A fitted model's guesses for materials that may not exist (not simulated directly)

[ML-DFT-r2SCAN] K on InAlAs2(001): interfacial energy γ = -0.29 J/m²